Estimated by a model fitted to DFT

At the surrogate HSE06 level, Zr on Hf's site next to interstitial H in polar orthorhombic HfO2 shows a pair binding energy (Zr_Hf(0) + H_i(-1) → Zr_Hf–H_i(-1)) of 0.11 eV.

According to estimated HSE06, C-site vanadium paired with Si-site Cd in 4H-carborundum has a pairing energy for Cd_{Si}⁰ + vanadium_{C}²⁺ ⇌ (Cd_{Si}-vanadium_{C})²⁺ (energy released on pairing) of 2.06 eV.

According to ML-predicted HSE06, a Zn atom occupying a Zr site beside Si substituting for Zr in monoclinic ZrO2 has an energy lowering upon pairing, Si_Zr(-1) + Zn_Zr(-2) → Si_Zr–Zn_Zr(-3) of 0.28 eV.

At the ML-predicted HSE06 level, Hf at a site normally held by Si paired with one Re atom in place of a host Si atom at nearest-neighbour distance in β-Si3N4 shows a binding energy (positive if they attract) (Fermi level at the valence band's top) of 0.16 eV.

At the ML-estimated HSE06 level, As on N's site next to Lu on Ga's site in wurtzite GaN shows a binding energy (positive if they attract) (As_N(+1) + Lu_Ga(0) + h⁺ → As_N–Lu_Ga(+2)) of -0.04 eV.

According to ML-predicted HSE06, substitutional S on the Si site with a single Cr interstitial as its nearest neighbour in diamond cubic Si in Fd-3m has a binding energy for S_Si(0) + Cr_i(0) → S_Si–Cr_i(0) of 1.4 eV.

According to estimated HSE06, substitutional Zr on the Al site immediately neighbouring Be on the Al sublattice in α-Al2O3 has a binding energy evaluated at the conduction band's bottom of -0.04 eV.

At the ML-estimated HSE06 level, the nearest-neighbour configuration of Sr substituting for Ga and one Ga atom in an interstitial position in zinc-blende GaAs shows a binding energy (positive if they attract) (Sr_Ga(-1) + Ga_i(+1) → Sr_Ga–Ga_i(0)) of 0.64 eV.

At the estimated HSE06 level, the As_N substitutional defect immediately neighbouring one Zn atom in place of a host Al atom in wurtzite AlN in P63mc shows a stabilization energy of the pair in As_N(+2) + Zn_Al(0) → As_N–Zn_Al(+2) of 2.26 eV.

At the ML-predicted HSE06 level, an extra N atom between lattice sites immediately neighbouring substitutional Na on the Si site in quartz (SiO2) in P3221 shows a pair binding energy at total charge -2 of 2.97 eV.

At the estimated HSE06 level, a complex of Ag substituting for In and Nb at a Zn site in InGaZnO4 in P2/m (an ordered alloy) shows a complex binding energy with E_F at the valence band's top of -0.04 eV.

At the ML-estimated HSE06 level, the Ca_Ga-Na_Ga complex in β-Ga2O3 shows a binding energy (attraction positive) for Ca_Ga(-1) + Na_Ga(-2) → Ca_Ga–Na_Ga(-3) of -0.78 eV.